# ML estimates for known or invented materials

[ML-r2SCAN] triclinic Pt5Ga [P-1, triclinic]: negative of the ratio of the real to the imaginary part of the permittivity at 633 nm = 0.52
[ML-r²SCAN+rVV10 and HSE06] hexagonal Cs6MnTe4 [P63mc, hexagonal]: k²_max (thickness-shear mode) = 10.4 %